## CaY2Sn4Te7Se in I4/mmm, No. 139, (112) slab, from the bulk band edges
ML-r²SCAN+rVV10 results
ionization energy: 4.18 eV

## Sm6WO12 in R-3, No. 148, (21-34) slab, from the bulk band edges
ML-DFT-r2SCAN results
remark: 4f levels left out
ionization energy: 5.44 eV

## BiVO4 in Cmc21, (010) surface, from the bulk band edges
ML-DFT-HSE06 results
ionization energy: 8.08 eV

## NaLiTlF5 in C2/c, No. 15, (100) slab, from the bulk band edges
ML-DFT-r2SCAN results
ionization energy: 8.52 eV